* GdTaSe4 (1 1 0) [C2/c, no. 15], from the bulk band edges: ML-HSE06 ionization potential 5.71 eV
* Ba4Ti3O10 [Pbca], (001) surface, from the bulk band edges: ML-HSE06 ionization potential 4.27 eV
* Y3GaS6 (0 1 0) [Pnnm, no. 58], from the bulk band edges: ML-r2SCAN ionization potential 6.26 eV
* Au3Cr7O12 [P-62m], (10-10) surface, from the bulk band edges: ML-r²SCAN+U ionization potential 5.15 eV
* Cu5O2(VO4)2 [Amm2], (111) surface, from the bulk band edges: ML-r2SCAN ionization potential 6.37 eV
* TbVO4 (0 1 0) [P2_1/c, no. 14], from the bulk band edges: ML-r2SCAN (remark: 4f levels left out) ionization potential 8.07 eV
* HfSe2 (0001) [P6_3/mmc, no. 194], from the bulk band edges: ML-r²SCAN+rVV10 ionization potential 5.91 eV
* KLi3SiO4 [P-1], (001) surface, from the bulk band edges: ML-r2SCAN ionization potential 4.88 eV